These calculated values have been blurred a little, so none is exact

Calculations on O on N's site next to interstitial H in wurtzite GaN (P63mc) with approximate HSE06 yield an association energy (Fermi level at the valence band maximum, energy released on pairing) of -0.53 eV.

Calculations on F on O's site next to interstitial O in alpha-Al2O3 (R-3c) with approximate HSE06 (remark: the host may rearrange around F_O–O_i(+1)) yield an association energy ((F_O–O_i)[+] from F_O[+] + O_i[0], energy released on pairing) of 0.62 eV.

Calculations on F on O's site next to a vacancy of Si in α-quartz SiO2 (P3221) with approximate HSE06 yield an association energy ((F_O–V_Si)[0] from F_O[+] + V_Si[−], energy released on pairing) of 5.04 eV.

With approximate HSE06, we obtain for the Be_Ga–Zn_Ga pair in ZB gallium monoarsenide an association energy (neutral defects, energy released on pairing) of -0.37 eV.

Calculations on Hf on Al's site next to interstitial N in wurtzite AlN (P63mc) with approximate HSE06 yield an association energy ((Hf_Al–N_i)[2−] from Hf_Al[+] + N_i[3−], energy released on pairing) of 2.97 eV.

Calculations on the Al_Hf–W_Hf pair in hafnium zirconate (Pc) (compositionally ordered alloy) with approximate HSE06 yield an association energy (neutral defects, energy released on pairing) of 3.01 eV.

With approximate HSE06, we obtain for the C_N–O_N pair in beta-trisilicon tetranitride (remark: C_N–O_N(-2) has rearranged away from the named sites; the host may rearrange around C_N–O_N(-2); the host may rearrange around O_N(-1)) an association energy ((C_N–O_N)[2−] from C_N[−] + O_N[−], energy released on pairing) of -0.32 eV.

Calculations on the V_Hf–H_i pair in o-hafnium(IV) oxide (Pca21) with approximate HSE06 (remark: the host may rearrange around v_Hf–H_i(+2); a lower state of v_Hf–H_i(+2) may be missing; v_Hf(0) can rearrange into a lower defect; the host may rearrange around v_Hf(0); v_Hf can rearrange into a lower defect) yield an association energy ((V_Hf–H_i)[2+] from V_Hf[0] + H_i[+] + h⁺, energy released on pairing) of 1.56 eV.

With approximate HSE06, we obtain for the V_Hf–V_O pair in hafnium(IV) silicate (I41/amd) (remark: v_Hf–v_O(-4) may not be converged; v_Hf(-4) may not be converged) an association energy ((V_Hf–V_O)[4−] from V_Hf[4−] + V_O[0], energy released on pairing) of 1 eV.

Calculations on the In_Ga–V_Ga pair in beta-gallium sesquioxide with approximate HSE06 (remark: In_Ga–v_Ga can rearrange into a lower defect; v_Ga can rearrange into a lower defect) yield an association energy (neutral defects, energy released on pairing) of 0.11 eV.

With approximate HSE06, we obtain for the Cl_S–Nb_Mo pair in 2H-moly disulfide an association energy ((Cl_S–Nb_Mo)[−] from Cl_S[0] + Nb_Mo[−], energy released on pairing) of 0.08 eV.

Calculations on the C_O–Si_Zr pair in baddeleyite (zirconium(IV) oxide) with approximate HSE06 yield an association energy ((C_O–Si_Zr)[3+] from C_O[3+] + Si_Zr[0], energy released on pairing) of 2.7 eV.

Calculations on C on O's site next to Mg on In's site in bixbyite In2O3 (Ia-3) with approximate HSE06 (remark: C_O–Mg_In(+3) has rearranged away from the named sites) yield an association energy (neutral defects, energy released on pairing) of 3.85 eV.

Calculations on C on N's site next to Mg on B's site in BN (F-43m) with approximate HSE06 yield an association energy ((C_N–Mg_B)[0] from C_N[0] + Mg_B[0], energy released on pairing) of 1.82 eV.

Calculations on Mg on Si's site next to a vacancy of C in 4H-SiC (P63mc) with approximate HSE06 yield an association energy ((Mg_Si–V_C)[0] from Mg_Si[2−] + V_C[2+], energy released on pairing) of 3.08 eV.

Calculations on the Si_In–Te_As pair in CuAu-I ordered As2GaIn (P-4m2) (compositionally ordered alloy) with approximate HSE06 yield an association energy ((Si_In–Te_As)[2+] from Si_In[+] + Te_As[+], energy released on pairing) of -0.72 eV.

Calculations on the N_O–V_Zn pair in indium gallium zinc oxide (P2/m) (compositionally ordered alloy) with approximate HSE06 (remark: the host may rearrange around N_O–v_Zn(+5); N_O–v_Zn(+5) may not be converged; N_O–v_Zn can rearrange into a lower defect; N_O(+5) may not be converged; the host may rearrange around v_Zn(+1); a lower state of v_Zn(+1) may be missing) yield an association energy (Fermi level at the valence band maximum, energy released on pairing) of 3.26 eV.

With approximate HSE06, we obtain for the Pt_Si–Si_i pair in diamond cubic elemental silicon (remark: Pt_Si–Si_i(0) has rearranged away from the named sites) an association energy (neutral defects, energy released on pairing) of 4.03 eV.